Machine-learning estimates for known or invented materials (not first-principles results):

* indium monoxide (I4/mmm): ML-DFT (r2SCAN) upper limit of the phonon spectrum 576 cm^-1
* Ga3ScDy2Ba2O11 (Cmcm): ML-DFT (r2SCAN) upper limit of the phonon spectrum 764 cm^-1
* In2MgBa2Se6 (C2/m): ML-r2SCAN+rVV10 upper limit of the phonon spectrum 266 cm^-1
* AsPdIrO6 (P-31c): ML-DFT (r2SCAN) upper limit of the phonon spectrum 680 cm^-1
* Cd2Lu2GeO7 (P-421m): ML-DFT (r2SCAN) upper limit of the phonon spectrum 808 cm^-1
* LaInAs2O8 (I-4): ML-DFT (r2SCAN) upper limit of the phonon spectrum 870 cm^-1
* CeTi7O16 (P1): ML-DFT (r2SCAN) upper limit of the phonon spectrum 861 cm^-1
* HErW2O8 (P2/c): ML-DFT (r2SCAN) upper limit of the phonon spectrum 2841 cm^-1